compound & symmetry & system & theory & remark & result \\
\hline
AlAs0.125Sb0.875/Al0.875Ga0.125Sb on InAs(001) & - & - & ML-HSE06+SOC & - & estimated first layer's gap 1.49 eV \\
GaIrMg$_2$Sr & P4/mmm & - & ML-r2SCAN & - & states at Fermi level 0.331 per eV per atom \\
BaS$_2$Sr & P6$_3$/mmc & - & ML-r2SCAN & - & r2SCAN gap without the coupling 2.59 eV \\
K3La2AcSe6 & C2/m & - & ML-r2SCAN+rVV10 & - & electron density of states mass 1.49 m_e \\
BaCrEuF$_2$S$_3$ & Pnma & - & ML-r2SCAN & - & transverse sound speed 2.44 km/s \\
Br$_3$Li$_3$P$_4$Se$_3$ & Pnma & point defect Te$_{Br}$ & ML-DD-RSH-CAM & further charges may be stable & transition level below conduction band (0/-1) 1.85 eV \\
In$_2$Ni$_2$O$_5$ & Pna2$_1$ & neutral point defect V$_{Ni}$, Ni-rich conditions & ML-r2SCAN & - & change of net moment 1.56 μB \\
O$_8$SnW$_2$ & P2$_1$3 & - & ML-HSE06 & - & density 5.23 g/cm³ \\
AgSn$_3$Sr$_4$ & Pmm2 & - & ML-r2SCAN & - & transverse sound speed 2.01 km/s \\
CdClSbTe$_2$ & Pnma & point defect Sn$_{Sb}$ & ML-HSE06 & further charges may be stable & transition level below conduction band (0/-1) 1.26 eV \\
Ca$_2$CuYZn$_4$ & R$\bar{3}$m & - & ML-r2SCAN & - & interband ε2 (1 eV) 27.2 \\
CsUHfTe5 & Pmma & - & ML-r2SCAN+rVV10 & - & estimated band gap with spin-orbit coupling 0.01 eV \\